# Surrogate-model predictions for known or invented materials

crystal	functional	remark	energy of formation (E_form) [eV atom⁻¹]
a-S31Sb11Se58	ML-r2SCAN+D3	a learned potential made the glass	0.03